At the ML-r2SCAN meta-GGA level, triclinic Sr2Ir2As2N in P-1 shows a modulus of rigidity of 36.7 GPa. At the ML-r2SCAN meta-GGA level, LaNbCu3NiSn2Ru in Pmmm shows a modulus of rigidity of 53 GPa. At the ML-r2SCAN meta-GGA level, cubic Hf2TaRe3 in P4332 shows a modulus of rigidity of 79 GPa. At the ML-r2SCAN meta-GGA level, TiMn6Ga6Si8 in Amm2 shows a modulus of rigidity of 114 GPa. At the ML-r²SCAN+rVV10 level, C12H12BrNO5 in P21 shows a modulus of rigidity of 6.1 GPa. At the ML-r2SCAN meta-GGA level, orthorhombic IrCu2Ge7 in Pban shows a modulus of rigidity of 53 GPa. At the ML-r²SCAN+rVV10 level, orthorhombic Y4Hf5Sc6S25 in Amm2 shows a modulus of rigidity of 36.1 GPa. According to ML-r2SCAN meta-GGA, rhombohedral RbScW2O8 in R-3m has a modulus of rigidity of 18.6 GPa. At the ML-r²SCAN+rVV10 level, orthorhombic Ba2LaMnTe5 in Cmc21 shows a modulus of rigidity of 13.0 GPa. According to ML-r2SCAN meta-GGA, hexagonal RhAg5 in P-62m has a modulus of rigidity of 36.1 GPa. According to ML-r2SCAN meta-GGA, orthorhombic La5Y5Sc2 in Amm2 has a modulus of rigidity of 20.8 GPa. According to ML-r²SCAN+U, monoclinic Nd2WO6 in P2/c has a modulus of rigidity of 69 GPa. At the ML-r2SCAN meta-GGA level, TaAlRu2 in Fm-3m shows a modulus of rigidity of 148 GPa. At the ML-r2SCAN meta-GGA level, trigonal LaMg2Bi2 in P-3m1 shows a modulus of rigidity of 22.2 GPa. At the ML-r2SCAN meta-GGA level, tetragonal SrCuO2 in P4/mmm shows a modulus of rigidity of 73 GPa. At the ML-r²SCAN+U level, Y24Pd7RuO48 in P1 shows a modulus of rigidity of 58 GPa. According to ML-r2SCAN meta-GGA, monoclinic LiCa2Y2AsS4 in C2/m has a modulus of rigidity of 40.8 GPa. At the ML-r2SCAN meta-GGA level, triclinic Th15VO32 in P1 shows a modulus of rigidity of 72 GPa. At the ML-r2SCAN meta-GGA level, Mg4Zn3SiAg2Se10 in Cmc21 shows a modulus of rigidity of 19.2 GPa. At the ML-r2SCAN meta-GGA level, tetragonal MnAuAsO in P4/nmm shows a modulus of rigidity of 16.8 GPa. At the ML-r²SCAN+rVV10 level, rhombohedral Ca2BrCl3 in R-3m shows a modulus of rigidity of 9.8 GPa. At the ML-r²SCAN+U level, triclinic ZnCu8Co3(PO4)8 in P1 shows a modulus of rigidity of 45.3 GPa. According to ML-r2SCAN meta-GGA, orthorhombic Al5Si7Ru6Rh4 in Fmm2 has a modulus of rigidity of 111 GPa. According to ML-r2SCAN meta-GGA, cubic Ir2MgGe in Fm-3m has a modulus of rigidity of 78 GPa.